RuCo$_{4}$Ni$_{5}$ in P4/mmm, No. 123 by ML-r²SCAN (remark: without LO-TO splitting) -> highest optical phonon frequency at Γ 296 cm⁻¹
BaNd2O4 in Pnma, (100) surface by ML-r²SCAN (remark: 4f levels left out) -> ionization potential (IP) 3.4 eV
LiH$_{2}$C$_{5}$O$_{4}$ in P$\bar{1}$, No. 2 by ML-r²SCAN -> CBM effective mass 6 m₀
ScSe (100) deposited on cubic C (100) by ML-r2SCAN+rVV10 (remark: this method failed a lab check) -> work per unit area to separate the interface into two free surfaces 3.0 J m⁻²
(114) Y$_{3}$Zn surface in Immm, No. 71 by ML-r²SCAN -> E$_{surf}$ 1.1 J m⁻²
crystalline AlTaC2 on amorphous HfO2 with 2 O/nm² between them by ML-r²SCAN (remark: a learned potential made the glass; this method failed a lab check) -> effective work function (EWF) 3.8 eV
a-Ta$_{2}$O$_{5}$–TeO$_{2}$–La$_{2}$O$_{3}$ (29 mol% Ta$_{2}$O$_{5}$, 47.3 mol% TeO$_{2}$, 23.7 mol% La$_{2}$O$_{3}$) by ML-HSE (remark: a learned potential made the glass) -> estimated E$_{g}$ including tail states 4.3 eV
a-Sb$_{19}$Se$_{70}$S$_{11}$ (at.%) by ML-r2SCAN+D3 (remark: a learned potential made the glass) -> estimated gap without tail states 1.1 eV